Estimates for ideal, clean interfaces

hexagonal Ta4AlC3(0001)/cubic Pd3Sn(111) interface / estimated r2SCAN+rVV10 / W_sep 4.2 J m⁻²
Pd(001) on TiSi-terminated Ti5Si3(0001) (Mn5Si3 type) / estimated r2SCAN+rVV10 (remark: this method has passed no lab check, and failed one on pairs that react) / W_sep 4.4 J m⁻²
P4132 Ta3Al2C(110) on Fd-3m Lu2Ti2O7(110) / estimated r2SCAN+rVV10 (remark: this method failed a lab check: work of separation) / W_sep 1.9 J m⁻²
hexagonal MoS2(0001)/tetragonal TlInTe2(110) interface / estimated r2SCAN+rVV10 / W_sep 0.3 J m⁻²
hexagonal Ti(0001)/hexagonal Ti2AlC(0001) interface / estimated r2SCAN+rVV10 / W_sep 4.3 J m⁻²
cubic Ag(110)/tetragonal BaWO4(001) interface / estimated r2SCAN+rVV10 (remark: this method failed a lab check: work of separation) / W_sep 0.6 J m⁻²
hexagonal Zr5Si3(10-10)/rhombohedral B13C2(01-12) interface / estimated r2SCAN+rVV10 / W_sep 4.6 J m⁻²
Cmcm InBr(110) on R-3m CaCN2(01-12) / estimated r2SCAN+rVV10 / W_sep 0.4 J m⁻²
cubic Cr(110)/cubic TiN(100) interface / estimated r2SCAN+rVV10 / W_sep 2.6 J m⁻²
hexagonal Mg(0001)/tetragonal NbP(101) interface / estimated r2SCAN+rVV10 / W_sep 2.1 J m⁻²
orthorhombic FeB(210)/cubic Cu(100) interface / estimated r2SCAN+rVV10 / W_sep 3 J m⁻²
cubic MgAg(111)/hexagonal Ta3AlC2(0001) interface / estimated r2SCAN+rVV10 / W_sep 2.9 J m⁻²
I4/mmm SrGa4(112) on P42/mnm IrO2(110) / estimated r2SCAN+rVV10 / W_sep 3 J m⁻²
tetragonal TaBO4(100)/orthorhombic SrH2(011) interface / estimated r2SCAN+rVV10 / W_sep 1.6 J m⁻²
Pnma TiSi(001) on I4/mcm Ni2B(110) / estimated r2SCAN+rVV10 / W_sep 3.7 J m⁻²
cubic HoHg(110)/cubic TaN(100) interface / estimated r2SCAN+rVV10 / W_sep 2.2 J m⁻²